Surrogate-model predictions

## polar orthorhombic HfO2, In atom occupying a Hf site next to a N_O substitution
ML-predicted HSE06 results
binding energy (attraction positive) for In_Hf(-1) + N_O(+1) → In_Hf–N_O(0): 0.47 eV